Estimates from a network trained on simulations for known or invented materials (not simulated directly).

When a neutral yttrium monovacancy (VY) in Ba3YTe4 [Cmmm] (Y-rich) is calculated with ML-r2SCAN+rVV10, the E_form is 1.72 eV.

When half-Heusler TmNiSb(110)/rhombohedral RbDyO2(0001) is calculated with ML-r2SCAN+rVV10 with HSE06 band edges (remark: 4f levels left out), the valence-band edge of TmNiSb above that of RbDyO2 is 0.35 eV.

We ran ML-DFT-HSE06 on TlLi(SO4)2 [C2/m] (remark: without LO-TO splitting) and found that its top zone-centre optical mode is 1307 cm⁻¹.

We ran ML-DFT-r2SCAN on Pt with Ir in solid solution (850 K) and found that its GB segregation free energy is 0.05 eV.

We ran ML-DFT-r2SCAN on the (112) facet of Ca2BeO3 [Cmcm] and found that its valence band maximum below the vacuum level is 4.26 eV.

When amorphous Zn60W28Sn12 oxide is calculated with ML-r2SCAN+rVV10 (remark: a learned potential made the glass), the elastic modulus is 71 GPa.

We ran ML-DFT-r2SCAN on the (0001) facet of NbV2FeB2Pd [P3m1] and found that its work function Φ is 4.35 eV.

When Cu(001) on Nb-ended NbB2(0001) (aluminium diboride structure) is calculated with ML-r2SCAN+rVV10 (remark: this method failed a lab check), the reversible work per unit area to separate the interface into two free surfaces is 4.33 J/m^2.

We ran ML-r2SCAN with HSE06 band edges on the N-terminated diamond(110)–scandium dihydride interface (remark: this method failed a lab check) and found that its electron barrier height is 2.50 eV.

When the interface of lanthanum aluminate with calcium stannate, pseudomorphic on SrTiO3(001) is calculated with an ML model of a dielectric-dependent hybrid + spin-orbit coupling (remark: this method failed a lab check), the valence-band edge of LaAlO3 above that of CaSnO3 is 0.78 eV.

We ran ML-r2SCAN with HSE06 band edges on chromium replacing magnesium (CrMg) in MgP2O6 [C2/c] (remark: further charges may be stable) and found that its (0/-1) charge transition level above the VBM is 6.77 eV.

When a hexagonal molybdenum monocarbide (10-10) contact to hexagonal CaAgP(10-10) is calculated with ML-r2SCAN+rVV10 with HSE06 band edges (remark: this method failed a lab check), the electron barrier height is -0.10 eV.